Estimates, from a fitted model

# ML-estimated band gap [electronvolts]; ML-estimated bulk modulus B [GPa]; ML-estimated coefficient of thermal conductivity [W/m·K]; ML-estimated Debye temperature [K]; ML-estimated high-frequency dielectric constant
ZnTe₀.₁₉O₀.₈₁ = 1.8 110 4.83 334 5.1
K₂PtSb₂Se₆ = 1.3 22 0.77 159 8.0
CaRhF₆ = 2.3 11 1.83 242 2.43
K₂MoOF₅ = 2.4 24 1.13 247 2.26
Ba₂ErInS₅ = 2.9 52 0.99 251 5.2
Al₅Tl₂Fe₃Te₃O₂₂ = 2.5 110 3.61 448 3.86
Ru₀.₉₅Ti₀.₀₅S₁.₉₂ = 1.3 190 15.4 532 13.6
Sn₀.₉₈Ti₀.₀₂O₂ = 3.9 210 63 555 4.01
CoI₀.₈Br₁.₂ = 3.6 15 1.86 134 4.39
Zn₀.₈₁Hg₀.₁₉Se = 1.6 61 1.80 235 6.8
ZrAgBSe₄ = 1.4 42 0.95 188 8.5
K₁.₄Na₀.₆ZrHF₇ = 8.2 27 1.00 293 1.95
AgScS₂ = 2.1 69 1.37 264 7.5
LiCaInN₂ = 2.1 100 7.2 503 6.0
Zn₂Mg(BO₃)₂ = 4.3 120 4.74 543 2.92
Sr2.95Ba0.05Bi1.06N0.97O0.05 = 0.9 50 1.34 255 9.1
Dy₆Re₄O₁₇ = 1.0 170 3.13 421 5.5
Rb6Hf2Se7 = 2.6 17 0.82 134 3.69
KAlSn2S6 = 2.7 24 1.12 225 4.93
Er₄SnS₈ = 2.0 75 1.13 276 6.7
Br₆Sn₄Se = 2.5 21 0.501 140 6.8
Rb4CaF6 = 9.9 31 1.27 250 1.96
K₂Zn₂O₂.₁S₀.₉ = 3.2 52 2.10 322 3.48
Cs₂Cd₀.₀₇Hg₅.₉₃S₇ = 1.6 37 0.491 146 6.0